Estimates, from a fitted model

Columns: ML-estimated electrical resistivity [μΩ cm]; ML-estimated bulk modulus B [GPa]; ML-estimated volume per atom [Å³]
TbScSi (I4/mmm): 115, 75, 22.7
Fe5Ni6Pd (Immm): 7.6, 170, 11.81
CaPt6: 23.2, 190, 17.27
Pt3Pb2: 73, 130, 19.65
AsLa0.3Lu0.7: 113, 90, 24.7
RuSn0.02B1.98: 33.2, 280, 9.03
LiBa (Fd-3m): 59, 10, 42.9
Li24C136: 4.60, 120, 8.57
Ca0.84Eu0.16: 18.2, 16, 44.7
Nd2CuAu4: 53, 100, 20.6
Ga0.96Ge0.04: 21.7, 61, 18.93
TmV6Ge6: 120, 150, 15.13
YbHfTaTiC4: 59, 230, 12.03
Pd0.33Au3.67: 4.13, 170, 16.72
Cu0.05PdCl0.02Te1.98: 52, 62, 23.9
Zr5Si3Fe: 108, 140, 17.81
Ni3Ge4: 28.2, 140, 14.13
PrSn2Pt (P21/m): 54, 90, 23.7
InMn2Si2: 151, 100, 15.11
SmFeBi: 311, 72, 23.5
LiFeSn: 194, 58, 16.38
Ir0.01Ni0.99: 5.2, 190, 10.97
ScV6O6 (P6/mmm): 138, 190, 10.20
Ce3In0.4Fe0.6O0.87: 168, 57, 24.2